Surrogate-model predictions

ML-predicted HSE06 gives barium replacing a titanium atom next to substitutional germanium on the titanium sublattice in rutile TiO2 (space group P42/mnm) (remark: shallow levels aren't counted) a thermodynamic charge transition level (0/-2) from the valence band of 1.09 eV.
surrogate HSE06 gives a nearest-neighbor pair of a H atom at an interstitial site and Be in place of one Si atom in β-Si3N4 (remark: shallow levels aren't counted) a transition level above valence band (0/-1) of 0.49 eV.
ML-HSE06 predicts that the first-neighbour pair formed by one Cd atom in place of a host In atom and Si substituting for P in zinc-blende InP (space group F-43m) has a binding energy for all-neutral constituents of 0.24 eV.
estimated HSE06 predicts that the Zr_B substitutional defect directly beside a single C atom replacing N in bulk hexagonal BN has a complex binding energy with E_F at the valence band's top of 0.09 eV.
ML-estimated r2SCAN predicts that Pt-site F with an adjacent Pt vacancy in Pt (space group Fm-3m) (fcc) has an energy barrier for diffusion (excluding formation) of 0.81 eV.
ML-estimated HSE06 gives the I_O-Si_Sc pair in bixbyite Sc2O3 a defect-pair binding energy for I_O(+3) + Si_Sc(+1) → I_O–Si_Sc(+4) of 0.55 eV.
ML-predicted HSE06 predicts that Be at a Hf site next to Zr replacing a Hf atom in monoclinic HfO2 (remark: shallow levels aren't counted) has a +2/+1 ionization level above the VBM of 0.17 eV.
estimated HSE06 predicts that W substituting for Ga as a nearest neighbour of interstitial Ga in beta-Ga2O3 (space group C2/m) has a complex binding energy, W_Ga(0) + Ga_i(+1) + 2 e⁻ → W_Ga–Ga_i(-1) of 1.12 eV.
ML-predicted HSE06 gives P on O's site next to Zn on Sn's site in rutile SnO2 a stabilization energy of the pair in P_O(+1) + Zn_Sn(-2) → P_O–Zn_Sn(-1) of 1.88 eV.
estimated HSE06 predicts that substitutional S on the O sublattice paired with interstitial F in rutile GeO2 (space group P42/mnm) has a binding energy of the pair in charge state +1 of 1.87 eV.
ML-predicted HSE06 predicts that Mn at an interstitial site as a nearest neighbour of a single S atom replacing C in C (space group Fd-3m) has a pair binding energy (S_C(0) + Mn_i(+1) → S_C–Mn_i(+1)) of 2.45 eV.
surrogate r2SCAN predicts that F on interstitial sites, q = +1 in SiO2 (α-quartz) has a hopping barrier for long-range diffusion of 1.08 eV.
surrogate HSE06 gives a single N atom replacing O and the Cl_i defect side by side in monoclinic ZrO2 (space group P21/c) (remark: shallow levels aren't counted) a ε(-1/-2) above the valence band maximum of 3.88 eV.
ML-HSE06 predicts that the Li_Al-Re_Al pair in sapphire (Al2O3) has an association energy for Li_Al(-1) + Re_Al(+3) → Li_Al–Re_Al(+2) of 2.77 eV.
ML-predicted HSE06 predicts that the nearest-neighbour configuration of the Ga_Si substitutional defect and Se at a site normally held by O in sinoite (Si2N2O) (remark: shallow levels aren't counted) has a transition level above valence band (0/-1) of 2.17 eV.
ML-HSE06 predicts that Zr substituting for La directly beside the Na interstitial in hexagonal La2O3 (remark: shallow levels aren't counted) has a thermodynamic 0/-1 level above the valence band of 5.15 eV.
surrogate HSE06 gives the nearest-neighbour configuration of Ti occupying one Sn site and the F_O substitutional defect in alpha-SnO (space group P4/nmm) a binding energy (positive if they attract) (Fermi level at mid-gap) of 0.01 eV.
ML-estimated HSE06 gives Lu at a site normally held by Hf and one Mn atom in an interstitial position on neighbouring sites in HfZrO4 (space group Pc) (an ordered alloy) (remark: shallow levels aren't counted) a transition level below conduction band (+4/+3) of 4.55 eV.
estimated HSE06 predicts that Be on Ga's site next to Se on Sb's site in zinc-blende GaSb has a pair binding energy for a Fermi level at the conduction band's bottom of 0.31 eV.
ML-estimated HSE06 predicts that Co migration by the interstitial mechanism in ZnTe (space group F-43m) (zinc-blende, charge +1) has a migration energy of 0.46 eV.
ML-predicted r2SCAN meta-GGA gives migration of the vanadium interstitial in 4H-SiC (space group P6<sub>3</sub>mc, No. 186) (q=+2) a migration barrier of 2.92 eV.
estimated HSE06 gives a nearest-neighbor pair of interstitial Ni and F substituting for S in bulk 2H-MoS2 (remark: shallow levels aren't counted) an energy of the 0/-1 transition above the valence band top of 1.26 eV.
surrogate HSE06 gives a complex of boron at a gallium site and a F_i interstitial in ZB GaAs a binding energy for all-neutral constituents of 0.25 eV.
ML-HSE06 predicts that Fe on the Al site paired with an extra, interstitial O atom in wurtzite AlN (space group P63mc) has a binding energy (positive if they attract) (Fe_Al(0) + O_i(+1) → Fe_Al–O_i(+1)) of 0.51 eV.